These calculated values have been blurred a little, so none is exact

At the approximate HSE06 hybrid DFT level, a pair made of As incorporated on the Si sublattice and a vacancy on the O sublattice in α-quartz SiO2 (space group P3221) shows an E_bind (energy released on pairing) for As_Si (q = -1) + V_O (q = 0) → (As_Si–V_O) (q = -1) of 1.27 eV.
At the approximate r2SCAN meta-GGA level, Ca migration by the interstitial mechanism in Y2O3 (space group Ia-3) (bixbyite, charge +2) shows a barrier to long-range migration in three dimensions of 1.44 eV.